Estimates, from a fitted model

For each compound: ML-estimated ε_0; ML-estimated Debye temperature [K]; ML-estimated highest zone-centre phonon frequency [cm⁻¹]
DyBiO3 = 30.5 285 611
RbB3 = 10.8 502 1379
CaZnP2O7 = 8.9 487 1215
Na0.6Li2.4TaB0.076O4.115 = 15.4 465 885
Ca0.3Sr0.7MnO3 = 39.5 551 705
Cu2P3O9 = 6.2 433 1270
Fe0.93Ag0.2O0.8 [Fm-3m, cubic] = 16.3 361 502
C0.25Zr0.25Ti0.005Hf0.245Pt0.25O2 = 13.2 379 1310
Mg3Fe2Sr5O11 = 13.1 476 633
PrScSe3 = 21.5 258 258
Gd2SiCoO6 = 15.7 481 827
Cd0.8Zn0.2As2 = 16.5 225 268
Rb3GdP2O8 [P2_1, monoclinic] = 8.7 327 1079
Y2Se2.76S0.24 = 16.7 263 271
DyFe0.85Al0.15O3 = 24.8 486 690
CsGaSi2P4O16 = 5.5 468 1297
Mg4SiP4 = 12.7 448 468
Yb3NdO6 = 18.7 387 634
Y2TeO2 [I4/mmm, tetragonal] = 19.1 319 501
magnesium potassium phosphate = 6.5 468 1106
ZnZrS3 = 22.3 289 383
scandium triiodide = 7.4 134 248
Pr3Y5FeBiO15 = 22.8 417 668
Ba0.05Ca0.95Co0.92Al0.16Si1.92O6 = 8.4 600 1058
Ta2Fe2PbO9 = 63 387 853
Sr3Nb2CdO9 = 43.8 403 824
CaSc2Cr2TcO9 = 18.3 598 764
CaSi2(FeO4)2 = 10.3 558 1031
CuCCl2O = 4.69 199 1541
Ba2Te3O8 = 13.5 226 752
Se0.4S0.6 = 7.2 158 409
HoTiRuS6 [Pbcn, orthorhombic] = 24.7 333 422